Calculated results with some random noise added

4H-silicon carbide, V_C-mediated B_C diffusion, 1+ charge state by approximate DFT-r2SCAN -> migration energy in the (0 0 1) plane 5.74 eV